At the ML-r²SCAN level, Ti8NiCu3 (space group P4/mmm, tetragonal) shows an estimated bandgap of 0.00 eV.
According to ML-HSE06, K2SnBr4·H2O (space group Pnma, orthorhombic) has an electronic contribution to the dielectric constant of 3.29.
At the ML-r2SCAN+U level, RbPbSbF6 (space group P1, triclinic) shows a hole effective mass of 4.8 m0.
At the ML-r²SCAN level, amorphous W-doped ZnO (11 cation % W) (remark: a learned potential made the glass) shows a low-frequency dielectric constant of 14.2.
According to ML-r²SCAN, BaSrIn2O5 (space group P21/m) (at 300 K) has an isotopically pure κph of 2.75 W m⁻¹ K⁻¹.
At the ML-r²SCAN level, Ba2SmCu2TaO8 (space group P-1) shows a G of 68 GPa.
According to ML-HSE06, RbTiIO6 (space group P312) has a static dielectric constant κ of 9.4.
At the ML model of the study of a defect (r2SCAN, against HSE06's band edges) level, Sb on Si's site in Bi2SiO5 (space group Cmc21) (remark: further charges may be stable) shows a defect formation energy at mid-gap under the most favorable growth conditions of 1.26 eV.